# Output of a DFT surrogate for real and hypothetical materials

## TiSe2–monolayer MoS2 interface
ML-r2SCAN+rVV10 results
unrelaxed work of separation: 0.28 J/m²

## Td-MoTe2–monolayer WSi2N4 interface
ML-r2SCAN+rVV10 results
unrelaxed work of separation: 0.27 J/m²

## Ti3C2Cl2–monolayer PbI2 interface
ML-r2SCAN+rVV10 results
unrelaxed work of separation: 0.19 J/m²

## PdTe2–monolayer HfSe2 interface
ML-r2SCAN+rVV10 results
unrelaxed work of separation: 0.26 J/m²

## monolayer HfS2 on Ir(110)
ML-r2SCAN+rVV10 results
unrelaxed work of separation: 2.07 J/m²

## Cd(10-10)–monolayer PbI2 interface
ML-r2SCAN+rVV10 results
unrelaxed work of separation: 0.25 J/m²

## Sn(101)–monolayer BiOI interface
ML-r2SCAN+rVV10 results
unrelaxed work of separation: 0.27 J/m²

## HfN(100)–monolayer arsenene interface
ML-r2SCAN+rVV10 results
unrelaxed work of separation: 1.71 J/m²